Surrogate-model predictions

[ML-r²SCAN] Ir₅Rh₄Sn₃ (I4/mmm, #139): site magnetic moment (max.) = 0.38 Bohr magnetons